Machine-learning estimates, not calculations

zinc-blende ZnSe (space group F$\bar{4}$3m, no. 216), vacancy-mediated iron diffusion on the zinc sublattice, doubly negative / ML-predicted r2SCAN meta-GGA / migration barrier: 1.35 eV
β-gallium sesquioxide (space group C2/m, no. 12), complex formed by arsenic at the gallium position and a missing oxygen atom / ML-estimated HSE06 hybrid DFT / pairing energy (neutral defects, positive means attraction): 0.82 eV
zinc-blende indium monophosphide (space group F$\bar{4}$3m, no. 216), vacancy-mediated tellurium diffusion on the phosphorus sublattice, net charge +4 / ML-predicted r2SCAN meta-GGA / migration barrier: 2.15 eV
theta-aluminum(III) oxide, complex formed by fluorine at the oxygen position and rhenium at the aluminum position / ML-HSE06 hybrid DFT (remark: shallow levels aren't counted) / (+2/+1) charge transition level below the CBM: 3.39 eV
wurtzite gallium mononitride (space group P6$_3$mc, no. 186), complex formed by bromine at the nitrogen position and indium at the gallium position / estimated HSE06 hybrid DFT (remark: shallow levels aren't counted) / (+2/0) charge transition level above the VBM: 2.81 eV
monoclinic ZrO2 (space group P21/c), In on Zr's site next to Mg on Zr's site / surrogate HSE06 hybrid DFT / pairing energy (neutral defects, positive means attraction): 0.89 eV
indium gallium zinc oxide (space group P2/m, no. 10), complex formed by beryllium at the gallium position and lithium at the indium position, an ordered alloy / estimated HSE06 hybrid DFT / pairing energy (($\mathrm{Be_{Ga}}$-$\mathrm{Li_{In}}$)′′ formed from $\mathrm{Be_{Ga}}$′ + $\mathrm{Li_{In}}$′, positive means attraction): 0 eV
HfO2 (space group Pca21), W migration by the interstitial mechanism, polar orthorhombic, charge 0 / ML-predicted r2SCAN meta-GGA / migration barrier: 2.18 eV
zinc-blende ZnS (space group F$\bar{4}$3m, no. 216), migration of the bromine interstitial, singly negative / ML-estimated r2SCAN meta-GGA / migration barrier: 0.73 eV
c-elemental silicon, complex formed by interstitial cobalt and interstitial sodium / ML-estimated HSE06 hybrid DFT / pairing energy (($\mathrm{Co_{i}}$-$\mathrm{Na_{i}}$)$^{×}$ formed from $\mathrm{Co_{i}}^{×}$ + $\mathrm{Na_{i}}^{•}$ + e⁻, positive means attraction): 0.23 eV
2H-aluminium nitride, complex formed by magnesium at the aluminum position and silicon at the nitrogen position / ML-HSE06 hybrid DFT / pairing energy (($\mathrm{Mg_{Al}}$-$\mathrm{Si_{N}}$)$^{••}$ formed from $\mathrm{Mg_{Al}}$′ + $\mathrm{Si_{N}}^{•••}$, positive means attraction): 2.36 eV
wurtzite BeO (space group P63mc), interstitial N next to interstitial N / surrogate HSE06 hybrid DFT / pairing energy (($\mathrm{N_{i}}$-$\mathrm{N_{i}}$)$^{×}$ formed from $\mathrm{N_{i}}^{×}$ + $\mathrm{N_{i}}^{×}$, positive means attraction): 2.4 eV
rock-salt magnesium monoxide, complex formed by boron at the magnesium position and tin at the magnesium position / ML-estimated HSE06 hybrid DFT / pairing energy (($\mathrm{B_{Mg}}$-$\mathrm{Sn_{Mg}}$)$^{•}$ formed from $\mathrm{B_{Mg}}^{•}$ + $\mathrm{Sn_{Mg}}^{×}$, positive means attraction): 1.6 eV
4H-carborundum (space group P6$_3$mc, no. 186), complex formed by fluorine at the carbon position and oxygen at the carbon position / estimated HSE06 hybrid DFT / pairing energy (n-type limit, E$_F$ = E$_c$, positive means attraction): 1.72 eV
zinc-blende boron nitride, complex formed by lithium at the boron position and antimony at the boron position / surrogate HSE06 hybrid DFT / pairing energy (($\mathrm{Li_{B}}$-$\mathrm{Sb_{B}}$)$^{••}$ formed from $\mathrm{Li_{B}}^{×}$ + $\mathrm{Sb_{B}}^{••}$, positive means attraction): 1.34 eV
orthorhombic disilicon dinitride oxide (space group Cmc2$_1$, no. 36), migration of the boron interstitial, singly positive / ML-predicted HSE06 hybrid DFT / migration barrier: 1 eV
rutile GeO2 (space group P42/mnm), Sn on Ge's site next to W on Ge's site / estimated HSE06 hybrid DFT / pairing energy (n-type limit, E$_F$ = E$_c$, positive means attraction): -0.01 eV
cubic scandium sesquioxide, complex formed by magnesium at the scandium position and antimony at the scandium position / ML-estimated HSE06 hybrid DFT / pairing energy (neutral defects, positive means attraction): 2.58 eV
hafnium zirconate (space group Pc, no. 7), complex formed by copper at the hafnium position and lithium at the hafnium position, an ordered alloy / ML-predicted HSE06 hybrid DFT (remark: shallow levels aren't counted) / (+1/0) charge transition level above the VBM: 0.58 eV
α-tin(II) oxide (space group P4/nmm, no. 129), complex formed by scandium at the tin position and interstitial fluorine / ML-predicted HSE06 hybrid DFT (remark: shallow levels aren't counted) / (0/−2) charge transition level below the CBM: 0.03 eV
cubic diindium trioxide, complex formed by potassium at the indium position and lithium at the indium position / estimated HSE06 hybrid DFT / pairing energy (neutral defects, positive means attraction): 2.26 eV
HfSiO4 (space group I41/amd), N on O's site next to Zn on Si's site / ML-HSE06 hybrid DFT (remark: shallow levels aren't counted) / (+5/+4) charge transition level above the VBM: 0.16 eV
zinc-blende aluminium arsenide (space group F$\bar{4}$3m, no. 216), complex formed by a missing arsenic atom and interstitial iron / ML-estimated HSE06 hybrid DFT / pairing energy (neutral defects, positive means attraction): 1.53 eV
cubic boron monoarsenide (space group F$\bar{4}$3m, no. 216), complex formed by tantalum at the boron position and interstitial lithium / ML-predicted HSE06 hybrid DFT / pairing energy (($\mathrm{Ta_{B}}$-$\mathrm{Li_{i}}$)$^{×}$ formed from $\mathrm{Ta_{B}}^{×}$ + $\mathrm{Li_{i}}^{•}$ + e⁻, positive means attraction): 0.55 eV